Machine-learning estimates, not calculations

compound	theory	remark	work of separation [J/m²]
CaTi2O4(001) [Cmcm] with a V5Si3(100) [I4/mcm] overlayer	ML-r2SCAN+rVV10	-	2.45
CuInSe2(101) [I-42d] with a Ti2O(10-10) [P-3m1] overlayer	ML-r2SCAN+rVV10	this method failed a lab check: work of separation	3.03
CdTe(110) [F-43m] with a BaAgSb(10-12) [P6_3/mmc] overlayer	ML-r2SCAN+rVV10	-	0.9
Pnma Ru4Si3(001) on P4/mmm FeNi(001)	ML-r2SCAN+rVV10	-	4.34
TeO3(01-12) [R-3c] with a Cu(100) [Fm-3m] overlayer	ML-r2SCAN+rVV10	this method failed a lab check: work of separation	3.35
Y4C5(100) [Pbam] with a RuB2(001) [Pmmn] overlayer	ML-r2SCAN+rVV10	-	2.21
Pm-3m Rb3AuO(100) on I-42d SiO2(001)	ML-r2SCAN+rVV10	-	1.44
Cs2TeCl6(110) [Fm-3m] with a Ta3Al2C(110) [P4_132] overlayer	ML-r2SCAN+rVV10	this method failed a lab check: work of separation	1.66